Estimates, from a fitted model

Columns: ML-estimated band gap [eV]; ML-estimated Debye temperature [K]; ML-estimated incompressibility [GPa]; ML-estimated melting point [kelvins]
AgAl0.18Ga0.82O2: 2.6 380 160 1563
LiCa0.85AlCo0.15F6: 6.4 520 69 1110
Tb2Pr4S3N4: 1.8 310 90 1897
Mn0.1649Mg0.0051ZrSe2: 0.78 230 43 1614
Y2Te2O7: 3.6 350 90 1545
LiHoS1.6Se0.4: 3.2 300 52 1741
HgIn4P4Se: 1.0 240 64 1217
Cs3K(MoO4)2: 4.7 200 25 1155
Sr3Sb2: 1.2 200 35 1695
RbNb3(SeO6)2: 3.5 330 57 1198
LiTiTl3Te4: 1.0 120 20 842
SrAl3SiAg5S10: 2.9 250 60 1246
ZnHg3(OCl2)2: 2.8 140 32 701
Zn0.8Mg0.2Se: 2.9 270 61 1620
InP0.9Sb0.1: 1.1 290 66 1186
Na2SrSi0.02Sn0.98S4: 3.2 250 30 1266